Estimated by a model fitted to DFT

Crystal, Functional, Remark, Work of separation W_sep [J m-2]
Ti3AlC (100) on top of WSe2 (0001), ML-r²SCAN+rVV10, this method failed a lab check: work of separation, 0.91
Nb3Ge (110) on top of cubic ZnS (110), ML-r²SCAN+rVV10, this method failed a lab check: work of separation, 2.48
Pbcn Mo2C(010) on P6/mmm FeSn(0001), ML-r²SCAN+rVV10, -, 4.16
K (110) in contact with Ta-ended Ta2N (0001), ML-r²SCAN+rVV10, "this method has passed no lab check, and failed one on pairs that react", 1.17